compound & space group & case & functional & result \\
\hline
Mo3Si2 & P4/mbm & Mo migration by the interstitial mechanism, path: the easiest & ML-r2SCAN on a learned potential's paths & migration energy barrier 0.52 eV \\
Rh4GaAl3 & Im-3m & (110) surface & ML-RPBE & ΔE_H (RPBE) -0.30 eV \\